Na3InCr2Se6 in C2/m, Na vacancy
functional: ML-r²SCAN with HSE06 band edges
remark: further charges may be stable
(0/−) charge transition level above the VBM: 0.15 eV

NbRbO$_3$ in C2/m, No. 12, substitutional W on the Nb site
functional: ML-r²SCAN with HSE06 band edges
remark: further charges may be stable
(0/−) charge transition level above the VBM: 4.49 eV

CaGeO3 in Pnma, N on O's site
functional: ML-r²SCAN with HSE06 band edges
remark: further charges may be stable
(0/−) charge transition level above the VBM: 2.33 eV

Ca$_3$CoC$_3$N$_3$ in P6$_3$/m, No. 176, vacancy on the N sublattice
functional: ML-HSE
remark: further charges may be stable
(0/−) charge transition level above the VBM: 1.38 eV